Within ML-HSE06 + spin-orbit coupling, the junction between Al0.4375Ga0.5625As and magnesium selenide, pseudomorphic on Ge(110) (remark: this method failed a lab check) is found to have an E_c(MgSe) - E_c(Al0.4375Ga0.5625As) of -0.10 eV.
ZrW2Ir3 (space group P-62m) was studied in ML-r2SCAN, where its predicted bandgap equals 0.00 eV.
Within ML-r2SCAN, a stack with a mixed oxide of sodium (75%) and tin (25%) between amorphous SiO2 and amorphous HfO2 (remark: a learned potential made the glass; this method failed a lab check; the HfO2 is largely crystalline) is found to have a threshold voltage shift ΔV_th of -1.262 V.
The (511) surface plane of CaLaMgRh (space group F-43m) was studied in ML-RPBE, where its E_ad of H using RPBE equals -0.59 eV.